Neural-network predictions for known or invented materials (not simulated directly)

Task: estimate the ML-r²SCAN+rVV10 with HSE06 band edges result for I4_1/a HfGeO4(001) contacted by P6_3/mmc Zn(0001) (remark: this method failed a lab check).
Answer: φ_Bn 1.08 eV